ML estimates for possibly hypothetical materials (not simulated directly):

Pb₂IBrF₂ (space group P4mm, tetragonal), at T = 300 K by ML-r2SCAN+rVV10 => phonon thermal conductivity of the isotopically pure crystal 1.05 W/m·K
Na₃RhNi₂Zn₃ (space group P6̄2m, hexagonal) by ML-r2SCAN => ΔE_f 0.03 eV/atom
amorphous In65Fe20Zn15 oxide by ML-r2SCAN+rVV10 (remark: a learned potential made the glass) => E-modulus 106 GPa
As(0001) contact to ML ZrSe₂ by ML-r2SCAN+rVV10 => W_ad (unrelaxed) 0.30 J/m2
GaSb–In₀.₇₅Al₀.₂₅As₀.₈₇₅Sb₀.₁₂₅ heterointerface, coherently strained to (001)-oriented InP by ML-HSE06 with spin–orbit coupling (remark: this method failed a lab check) => E_v(first layer) - E_v(second layer) 0.72 eV
Sr₃Mn₆Ir₅ (space group P3̄m1, trigonal) by ML-PBEsol => resistivity ρ at 300 K 89 μΩ·cm
BaGe/AlGaN₂(0001) metal-semiconductor junction by ML-r2SCAN => specific interface energy γ_i 1.32 J/m2
zircon-type ytterbium orthovanadate, at T = 300 K by ML-r2SCAN => phonon thermal conductivity of the isotopically pure crystal 6.0 W/m·K
I4/mcm CuAl2(101) on P42/mnm SnO2(101) by ML-r2SCAN+rVV10 with HSE06 band edges (remark: this method failed a lab check) => Schottky barrier height for electrons -0.29 eV
Ca₄Al₆O₁₂Se (space group I4̄3m, cubic), neutral Vac(Se), selenium chemical potential at its upper limit by ML-r2SCAN => formation enthalpy 5.23 eV
amorphous Zn70Si22Ba8 oxide by ML-r2SCAN (remark: a learned potential made the glass) => total dielectric constant (electronic + ionic) 10.6
Ru(101̄1) contact to ML GeSe by ML-r2SCAN+rVV10 => W_ad (unrelaxed) 3.70 J/m2
β-Al1.25Ga0.75O3/β-Al0.75In0.25GaO3 on β-Al0.5Ga1.5O3(010) by an ML model of a dielectric-dependent hybrid with spin–orbit coupling (remark: this method failed a lab check) => E_v(first layer) - E_v(second layer) -0.10 eV
V(110) on SnO2-terminated cubic perovskite-type BaSnO₃(001) by ML-r2SCAN+rVV10 with HSE06 band edges => Schottky barrier height for electrons -0.72 eV
HoGaFeGe₃ (space group I4/m, tetragonal) by ML-r2SCAN => G-modulus 53 GPa
olivine Lu₂ZnS₄, F(S) by ML-HSE06 (remark: further charges may be stable) => (+/0) charge transition level above the VBM 3.12 eV
Zn0.4375Mg0.5625S0.6875Te0.3125/Hg0.125Zn0.875S on Zn0.6875Cd0.3125S(001) by ML-HSE06 with spin–orbit coupling (remark: this method failed a lab check) => E_v(first layer) - E_v(second layer) 0.82 eV
amorphous 75.8SiO₂·18.6B₂O₃·5.6Ta₂O₅ by ML-r2SCAN (remark: a learned potential made the glass) => total dielectric constant (electronic + ionic) 4.32
Cs₅In(As₂Te₆)₂ (space group P4₂/m, tetragonal) by ML-HSE06 => estimated band gap 1.41 eV
AcP₅O₁₄ (space group Pmna, orthorhombic) by ML-r2SCAN => effective mass of holes 13.4 mₑ
Ti₁₃Fe₂ (space group P1̄, triclinic) by ML-r2SCAN, from the Fermi surface => ⟨ω_p⟩ 1.80 eV
film of LaOF(100) on Ho₂O₃(110) by ML-r2SCAN+rVV10 with HSE06 band edges (remark: 4f levels left out) => E_v(film) - E_v(substrate) -0.14 eV
Ba₄YCu₃O₉ (space group Pm3̄n, cubic), yttrium–barium anti-site defect pair, charge: 0 by ML-r2SCAN => formation energy of a close antisite pair 2.26 eV
TmGa4CuIr3Pt3 (space group I4/mmm), (107) surface by ML-r2SCAN => E_vac − E_F 4.68 eV
TaZnGaAl (space group Pmmm, orthorhombic) by ML-r2SCAN => resistivity ρ at 300 K 11.2 μΩ·cm
ZnS₁₋ₓSeₓ (x = 0.6875)–AlAs₁₋ₓPₓ (x = 0.0625) heterointerface, coherently strained to (001)-oriented GaAs by ML-HSE06 with spin–orbit coupling (remark: this method failed a lab check) => E_v(first layer) - E_v(second layer) -0.54 eV
Cd₃Sc₂Te₆ (space group C2, monoclinic) by ML-r2SCAN+rVV10 => incompressibility 36.0 GPa
TaSn₂/GaN(0001) metal-semiconductor junction by ML-r2SCAN with HSE06 band edges (remark: this method failed a lab check) => Schottky barrier height for electrons 0.49 eV
amorphous Sn47B26Ga20Al7 oxide by ML-r2SCAN with HSE06's shift (remark: a learned potential made the glass; this method failed a lab check) => estimated band gap energy by the Tauc method 3.08 eV
Ti₂Au₆Pt (space group Fmmm, orthorhombic) by ML-r2SCAN => ω_p 3.34 eV
amorphous Al₀.₆₇Si₀.₂₂Hf₀.₁₁O₀.₆₆₆N₀.₆₆₆ by ML-r2SCAN (remark: a learned potential made the glass) => total dielectric constant (electronic + ionic) 10.6
Sn(100) deposited on MgPSe₃(0001) by ML-r2SCAN+rVV10 with HSE06 band edges (remark: this method failed a lab check) => Schottky barrier height for electrons 0.70 eV